Surrogate-model predictions

{"formula": "NbB(010)/YSi(010)", "xc": "surrogate r2SCAN+rVV10", "separation work [J m-2]": 2.65}
{"formula": "PtAl(100)/PbSe(100)", "xc": "surrogate r2SCAN+rVV10", "remark": "this method failed a lab check: work of separation", "separation work [J m-2]": 1.07}
{"formula": "Ta2Se(001)/KPrO2(10-14)", "xc": "surrogate r2SCAN+rVV10", "remark": "this method failed a lab check: work of separation", "separation work [J m-2]": 0.42}
{"formula": "As(0001)/Ba5Nb4O15(0001)", "xc": "surrogate r2SCAN+rVV10", "remark": "this method failed a lab check: work of separation", "separation work [J m-2]": 0.34}
{"formula": "NiSi(001)/CaIn2P2(0001)", "xc": "surrogate r2SCAN+rVV10", "remark": "this method failed a lab check: work of separation", "separation work [J m-2]": 1.96}
{"formula": "ilmenite-type CaSnO3(01-12)/SiC(111)A [F-43m]", "xc": "surrogate r2SCAN+rVV10", "separation work [J m-2]": 2.93}
{"formula": "CuInS2(110)/BiOI(001)", "xc": "surrogate r2SCAN+rVV10", "separation work [J m-2]": 0.22}
{"formula": "MoSi2(101)/HfSiO4(100)", "xc": "surrogate r2SCAN+rVV10", "remark": "this method failed a lab check: work of separation", "separation work [J m-2]": 1.06}
{"formula": "Ni3C(01-12)/SnSe(100) [Pnma]", "xc": "surrogate r2SCAN+rVV10", "remark": "this method failed a lab check: work of separation", "separation work [J m-2]": 2.26}
{"formula": "W2C(101)/Cr3Si(110)", "xc": "surrogate r2SCAN+rVV10", "separation work [J m-2]": 5.59}
{"formula": "Cu6Sn5(110)/YCo5(0001)", "xc": "surrogate r2SCAN+rVV10", "separation work [J m-2]": 3.19}
{"formula": "Ni3N(0001)/MoB2(10-14)", "xc": "surrogate r2SCAN+rVV10", "separation work [J m-2]": 4.2}
{"formula": "Pd13Te3(111)/hexagonal BN(0001)", "xc": "surrogate r2SCAN+rVV10", "remark": "this method failed a lab check: work of separation", "separation work [J m-2]": 0.67}
{"formula": "SrHg(110)/LaSF(101)", "xc": "surrogate r2SCAN+rVV10", "remark": "this method failed a lab check: work of separation", "separation work [J m-2]": 0.9}
{"formula": "Ce(111)/corundum-type Al2O3(01−12) interface", "xc": "surrogate r2SCAN+rVV10", "remark": "this method failed a lab check: a work of adhesion's change between two substrates", "ideal work of separation (W_sep) [J m-2]": 1.6}
{"formula": "Mo2N(101)/PtIn2(111)", "xc": "surrogate r2SCAN+rVV10", "separation work [J m-2]": 3.26}
{"formula": "LaCuO3(01-12)/Cu3NbS4(100)", "xc": "surrogate r2SCAN+rVV10", "remark": "this method failed a lab check: work of separation", "separation work [J m-2]": 1.07}
{"formula": "CuZn(110)/SnO(001) interface", "xc": "surrogate r2SCAN+rVV10", "remark": "this method failed a lab check: a work of adhesion's change between two substrates", "ideal work of separation (W_sep) [J m-2]": 0.81}
{"formula": "ScAl3(100)/W2B(211)", "xc": "surrogate r2SCAN+rVV10", "separation work [J m-2]": 4.08}
{"formula": "R-3 CaSnO3(01-12) on P-3m1 Li2CeN2(0001)", "xc": "surrogate r2SCAN+rVV10", "separation work [J m-2]": 1.12}
{"formula": "K(110)/MoO2(−101) interface", "xc": "surrogate r2SCAN+rVV10", "remark": "this method has passed no lab check, and failed one on pairs that react", "ideal work of separation (W_sep) [J m-2]": 1.36}
{"formula": "HfC(100)/Li2PdO2(001)", "xc": "surrogate r2SCAN+rVV10", "remark": "this method failed a lab check: work of separation", "separation work [J m-2]": 1.2}
{"formula": "Al(111) on Sn-ended SrSnO3(010) (orthorhombic perovskite structure)", "xc": "surrogate r2SCAN+rVV10", "remark": "this method failed a lab check: a work of adhesion's change between two substrates", "ideal work of separation (W_sep) [J m-2]": 2.05}
{"formula": "Cs(100)/KMgF3(100)", "xc": "surrogate r2SCAN+rVV10", "remark": "this method failed a lab check: work of separation", "separation work [J m-2]": 0.22}